compound & symmetry & functional & estimated band gap [eV] \\
\hline
Ga2 Os2 Sc1 & Fddd, No. 70 & ML-r²SCAN & 0.00 \\
Mo2 O6 V1 & P42/mnm, No. 136 & ML-r²SCAN+rVV10 & 0.00 \\
Ac3 Ce1 Na4 S8 & R-3m, No. 166 & ML-r²SCAN+rVV10 & 1.02 \\
Fe1 Ir1 Li1 Mg2 S5 & C2, No. 5 & ML-r²SCAN & 0.55 \\
Y2Pd9Sn & P4/mmm & ML-r²SCAN & 0.00 \\
Ba5 Ru3 & P63/mcm, No. 193 & ML-GGA-PBEsol & 0.00 \\
Ag3 Ga5 Sr2 & P-4m2, No. 115 & ML-r²SCAN & 0.00 \\
Co4 Fe1 Ga1 Pt2 & Amm2, No. 38 & ML-r²SCAN & 0.00 \\
Al1 Co4 Sc1 & F-43m, No. 216 & ML-r²SCAN & 0.00 \\
Co1 Pb1 V2 & Imm2, No. 44 & ML-r²SCAN & 0.00 \\
Y4IrS2 & Cmcm & ML-r²SCAN+rVV10 & 0.00 \\
Al2 N1 Pt1 Ti3 & Fd-3m, No. 227 & ML-r²SCAN & 0.00 \\
Al7 Ba3 Cu7 Nb7 Zn15 & F-43m, No. 216 & ML-r²SCAN & 0.00 \\
N1 Sn1 Ta2 & R3m, No. 160 & ML-r²SCAN & 0.00 \\
Co1 Ga1 Nb1 S5 & P-3m1, No. 164 & ML-r²SCAN+rVV10 & 0.00 \\
Al2 As1 Te3 Tl1 & Pmm2, No. 25 & ML-r²SCAN+rVV10 & 0.35 \\